In place of calculations or measurements, all entries below give a machine-learned model's estimate of what the named method would yield. Some random noise has been added.

ML-r2SCAN predicts the segregation energy for substitutional Ge at the interface of Tl on Si(001) (remark: an idealized interface) to be -0.3 eV.
Using ML-r2SCAN, we find that the bulk-to-interface segregation energy for one Zn atom in place of a host Si atom where Be (hcp) meets SiGe(001) (remark: an idealized interface) is -0.9 eV.
For an interface holding an amount of O equivalent to 1.08 ML between Al(001) and rutile-type TiO2(110) (remark: this method failed a lab check: a work of adhesion's change between two substrates), the relaxed separation work (lower of the values for leaving the impurity on the film or on the substrate) expected from ML-r2SCAN+rVV10 is 2.5 J/m2.
The value we adopt for the ML-r2SCAN dopant segregation energy of a single Be atom replacing Si at the buried interface of RhGa-covered Si(111) (remark: an idealized interface) is -1.4 eV.
System: the IrGa/Si(110) heterointerface hosting a substitutional Sb atom (remark: an idealized interface); functional: ML-r2SCAN; segregation energy (minimum dopant energy over interface sites minus its energy within the semiconductor): -1.2 eV.
For interstitial Co at an interface site in the amorphous Al0.5Ca0.5O0.91N0.23/Si3Ge(001) stack (remark: an idealized interface; a learned potential made the glass), the ML-r2SCAN dopant segregation energy (best interface site relative to the semiconductor interior, negative if the interface is preferred) is -0.8 eV.
[ML-r2SCAN+rVV10] The interfacial work of separation for a layer of In(101) on a substrate of La-ended La2SiO5(010) (X1 oxyorthosilicate structure) with 6.5e14 atoms/cm² of Cl sandwiched between them (remark: this method failed a lab check: a work of adhesion's change between two substrates) is 1.02 J/m².
If ML-r2SCAN is used for Ni(111) on ZrO2(100) (polar orthorhombic hafnia structure) with a sheet density of 6.5e14 N atoms per cm² trapped beneath the film (remark: not checked against measurements), the resulting work of separation (relaxed, with the impurity staying on whichever surface gives the lower energy) is 0.5 J/m2.
Entry for Pb(001) bonded to LaB6(111) (calcium hexaboride structure) with a sheet density of 1.3e15 H atoms per cm² in between (remark: not checked against measurements): ML-r2SCAN relaxed film-substrate work of separation = about 0.2 J/m².
The ML-r2SCAN+rVV10 functional places the interfacial work of separation (both surfaces relaxed, impurity retained by the one that binds it more strongly) for the Ru(0001)/delafossite-type PdCoO2(01-12) junction incorporating 4.4 Cl atoms per square nanometre (remark: this method has passed no lab check, and failed one on pairs that react) at 0.7 J/m².
Result for a single Pt interstitial placed at the Hf (hcp)-on-Si(110) interface (remark: an idealized interface), ML-r2SCAN level, dopant segregation energy (best interface site relative to the semiconductor interior, negative if the interface is preferred): -3.0 eV.
The interfacial work of separation (both surfaces relaxed, impurity retained by the one that binds it more strongly) for the interface between Ag(001) and W-ended WC(0001) (tungsten carbide structure) containing 8.0 F atoms per square nanometre (remark: this method has passed no lab check, and failed one on pairs that react), according to ML-r2SCAN+rVV10, is 0.94 J/m2.
ML-r2SCAN predicts the segregation energy (negative when the best interface site is more stable than a site inside the semiconductor) for a single Sn atom replacing Si sitting between the amorphous Ta0.6Si0.4O2.3 film and the Si(001) surface (remark: an idealized interface; a learned potential made the glass) to be about -0.10 eV.
